ML-r²SCAN+rVV10 predicts that amorphous aluminum titanium hafnium oxide (Ti/(Al+Ti+Hf) = 0.14, Hf/(Al+Ti+Hf) = 0.1) (remark: a learned potential made the glass) has a Young's modulus of 158 GPa.
ML-r²SCAN+rVV10 predicts that amorphous Ge–As–Sb–Se (30 at.% Ge, 42 at.% As, 6 at.% Sb and 22 at.% Se) (remark: a learned potential made the glass) has a Young's modulus of 35 GPa.
ML-r²SCAN+rVV10 predicts that amorphous Ge32Te42Se26 (remark: a learned potential made the glass) has a Young's modulus of 20 GPa.
ML-r²SCAN+rVV10 predicts that amorphous indium magnesium tungsten gallium oxide (Mg/(In+Mg+W+Ga) = 0.2, W/(In+Mg+W+Ga) = 0.11, Ga/(In+Mg+W+Ga) = 0.09) (remark: a learned potential made the glass) has a Young's modulus of 103 GPa.
ML-r²SCAN+rVV10 predicts that amorphous silicon barium boron oxide (Ba/(Si+Ba+B) = 0.19, B/(Si+Ba+B) = 0.04) (remark: a learned potential made the glass) has a Young's modulus of 54 GPa.
ML-r²SCAN+rVV10 predicts that amorphous As–Sb–B (25 at.% As, 34 at.% Sb and 41 at.% B) (remark: a learned potential made the glass) has a Young's modulus of 63 GPa.
ML-r²SCAN+rVV10 gives amorphous Sn84Zn11Ge5 oxide (remark: a learned potential made the glass) a Young's modulus of 123 GPa.
ML-r²SCAN+rVV10 predicts that amorphous AlLaBSiON (21 at.% Al, 10.1 at.% La, 7 at.% B, 5.7 at.% Si, 31.5 at.% O and 24.7 at.% N) (remark: a learned potential made the glass) has a Young's modulus of 118 GPa.
ML-r²SCAN gives amorphous Fe75B20Ta5 (remark: a learned potential made the glass; the modulus is about 15% above a fully relaxed glass's) a Young's modulus of 175 GPa.
ML-r²SCAN+rVV10 gives amorphous Ge–P–Te–Se (8 at.% Ge, 13 at.% P, 43 at.% Te and 36 at.% Se) (remark: a learned potential made the glass) a Young's modulus of 17 GPa.
ML-r²SCAN+rVV10 predicts that amorphous SiGeON (34.6 at.% Si, 5.2 at.% Ge, 21.7 at.% O and 38.6 at.% N) (remark: a learned potential made the glass) has a Young's modulus of 182 GPa.
ML-r²SCAN+rVV10 predicts that amorphous Zn33Sn29Ga22In16 oxide (remark: a learned potential made the glass) has a Young's modulus of 113 GPa.
ML-r²SCAN+rVV10 predicts that amorphous Ga–Ge–As (40 at.% Ga, 23 at.% Ge and 37 at.% As) (remark: a learned potential made the glass) has a Young's modulus of 65 GPa.
ML-r²SCAN+rVV10 gives amorphous Ge–Sb–Te–Se (14 at.% Ge, 32 at.% Sb, 30 at.% Te and 24 at.% Se) (remark: a learned potential made the glass) a Young's modulus of 22 GPa.
ML-r²SCAN+rVV10 gives amorphous tin indium niobium oxide (In/(Sn+In+Nb) = 0.18, Nb/(Sn+In+Nb) = 0.14) (remark: a learned potential made the glass) a Young's modulus of 119 GPa.
ML-r²SCAN+rVV10 predicts that amorphous strontium zirconium titanium oxide (Zr/(Sr+Zr+Ti) = 0.26, Ti/(Sr+Zr+Ti) = 0.25) (remark: a learned potential made the glass) has a Young's modulus of 77 GPa.